* tetragonal MgInS2 [P-4m2]: ML-DFT (r2SCAN) α_V/3 at 300 K 8.7 ×10⁻⁶ K⁻¹
* Ti3Al4Ge6O24 [P42/mnm]: ML-r²SCAN, quasi-harmonic to first order mean linear thermal expansion coefficient at 300 K from r2SCAN 5.2 ×10⁻⁶ K⁻¹
* BaV2Zn4CdO11 [Pnma]: ML-DFT (r2SCAN) α_V/3 at 300 K 9.4 ×10⁻⁶ K⁻¹
* hexagonal Ca3SiO5 [P6_3mc]: ML-r²SCAN, quasi-harmonic to first order mean linear thermal expansion coefficient at 300 K from r2SCAN 9.9 ×10⁻⁶ K⁻¹
* tetragonal Ba2Nb2O5 [P4/nmm]: ML-r²SCAN, quasi-harmonic to first order mean linear thermal expansion coefficient at 300 K from r2SCAN 8.4 ×10⁻⁶ K⁻¹
* SnTi3O8 [Immm]: ML-DFT (r2SCAN) α_V/3 at 300 K 7.4 ×10⁻⁶ K⁻¹
* triclinic Ca3Al22Ru9 [P1]: ML-DFT (r2SCAN) α_V/3 at 300 K 8.4 ×10⁻⁶ K⁻¹
* orthorhombic LiP4Ru9Au2 [Cmmm]: ML-DFT (r2SCAN) α_V/3 at 300 K 9.5 ×10⁻⁶ K⁻¹
* Hf9Zr3Sc3BiO4 [Pmmm]: ML-DFT (r2SCAN) α_V/3 at 300 K 7.7 ×10⁻⁶ K⁻¹
* cubic ordered Cd0.25Zn0.75Se [P-43m]: ML-r²SCAN+rVV10 α_V/3 at 300 K 6.7 ×10⁻⁶ K⁻¹
* trigonal CaMn2As2 [P-3m1]: ML-r²SCAN+rVV10 α_V/3 at 300 K 12.1 ×10⁻⁶ K⁻¹
* monoclinic Sr8Zn2CuO14 [P2_1]: ML-DFT (r2SCAN) α_V/3 at 300 K 13.0 ×10⁻⁶ K⁻¹
* hexagonal Sc2Ti15Sn12Se2 [P6/mmm]: ML-r²SCAN, quasi-harmonic to first order mean linear thermal expansion coefficient at 300 K from r2SCAN 10.5 ×10⁻⁶ K⁻¹
* tetragonal ZrNbV2Ge2 [P4mm]: ML-r²SCAN, quasi-harmonic to first order mean linear thermal expansion coefficient at 300 K from r2SCAN 7.3 ×10⁻⁶ K⁻¹
* Y2Pd9In [P4/mmm]: ML-DFT (r2SCAN) α_V/3 at 300 K 12.7 ×10⁻⁶ K⁻¹
* tetragonal VNiRhGa [I-4m2]: ML-r²SCAN, quasi-harmonic to first order mean linear thermal expansion coefficient at 300 K from r2SCAN 9.6 ×10⁻⁶ K⁻¹
* BaLa3Al2 [Pmc21]: ML-r²SCAN, quasi-harmonic to first order mean linear thermal expansion coefficient at 300 K from r2SCAN 12.6 ×10⁻⁶ K⁻¹
* tetragonal Zr4MnNi [I422]: ML-r²SCAN, quasi-harmonic to first order mean linear thermal expansion coefficient at 300 K from r2SCAN 9.5 ×10⁻⁶ K⁻¹
* cubic Rh6BiSb [Pm-3]: ML-r²SCAN, quasi-harmonic to first order mean linear thermal expansion coefficient at 300 K from r2SCAN 10.4 ×10⁻⁶ K⁻¹
* trigonal La2C [P-31m]: ML-DFT (r2SCAN) α_V/3 at 300 K 8.3 ×10⁻⁶ K⁻¹
* orthorhombic CaSb2O6 [Pnma]: ML-DFT (r2SCAN) α_V/3 at 300 K 6.3 ×10⁻⁶ K⁻¹
* tetragonal Sc3Si2 [P4/mbm]: ML-DFT (r2SCAN) α_V/3 at 300 K 9.9 ×10⁻⁶ K⁻¹
* hexagonal AlSb2 [P6_222]: ML-DFT (r2SCAN) α_V/3 at 300 K 8.8 ×10⁻⁶ K⁻¹
* cubic Mg2Nb2ReN7 [Fd-3m]: ML-r²SCAN, quasi-harmonic to first order mean linear thermal expansion coefficient at 300 K from r2SCAN 7.6 ×10⁻⁶ K⁻¹
* trigonal SrScPuO6 [P-31c]: ML-r²SCAN, quasi-harmonic to first order mean linear thermal expansion coefficient at 300 K from r2SCAN 7.8 ×10⁻⁶ K⁻¹
* rhombohedral Sc5Al2C3 [R-3m]: ML-DFT (r2SCAN) α_V/3 at 300 K 9.0 ×10⁻⁶ K⁻¹
* orthorhombic ScCo3O6 [Pmmn]: ML-r²SCAN, quasi-harmonic to first order mean linear thermal expansion coefficient at 300 K from r2SCAN 5.8 ×10⁻⁶ K⁻¹
* CaZn3O4 [P-42m]: ML-r²SCAN, quasi-harmonic to first order mean linear thermal expansion coefficient at 300 K from r2SCAN 4.2 ×10⁻⁶ K⁻¹
* MnFeGe [P-3m1]: ML-DFT (r2SCAN) α_V/3 at 300 K 18.3 ×10⁻⁶ K⁻¹
* monoclinic LaYIn4Si6O21 [C2/m]: ML-r²SCAN, quasi-harmonic to first order mean linear thermal expansion coefficient at 300 K from r2SCAN 3.2 ×10⁻⁶ K⁻¹
* cubic Mg2TeO4 [Fd-3m]: ML-r²SCAN, quasi-harmonic to first order mean linear thermal expansion coefficient at 300 K from r2SCAN 8.2 ×10⁻⁶ K⁻¹
* monoclinic Y5Tm24AgTe7 [Pm]: ML-r²SCAN, quasi-harmonic to first order mean linear thermal expansion coefficient at 300 K from r2SCAN 10.9 ×10⁻⁶ K⁻¹